amorphous (GeO2)0.5(Nb2O5)0.154(La2O3)0.128(MgO)0.218 was studied in ML-r2SCAN (remark: a learned potential made the glass), where its total dielectric constant (electronic + ionic) equals 14.6. amorphous Hf66Mg30La4 oxide was studied in ML-r2SCAN (remark: a learned potential made the glass), where its total dielectric constant (electronic + ionic) equals 17.6. amorphous Ge53As18Se29 was studied in ML-r2SCAN (remark: a learned potential made the glass), where its total dielectric constant (electronic + ionic) equals 20.9. amorphous B42Ta41Y17 oxide was studied in ML-r2SCAN (remark: a learned potential made the glass), where its total dielectric constant (electronic + ionic) equals 12.1. Within ML-r2SCAN, amorphous Si85Mg15 oxide (remark: a learned potential made the glass) is found to have a total dielectric constant (electronic + ionic) of 4.55. Within ML-r2SCAN, amorphous (HfO2)0.93(TeO2)0.07 (remark: a learned potential made the glass) is found to have a total dielectric constant (electronic + ionic) of 19.1. amorphous Zn0.67Si0.33O1.122N0.139 was studied in ML-r2SCAN (remark: a learned potential made the glass), where its total dielectric constant (electronic + ionic) equals 9.6. amorphous Si6B54N21H19 (at.%, ρ = 1.953 g/cm³) was studied in ML-r2SCAN (remark: a learned potential made the glass), where its total dielectric constant (electronic + ionic) equals 7.9.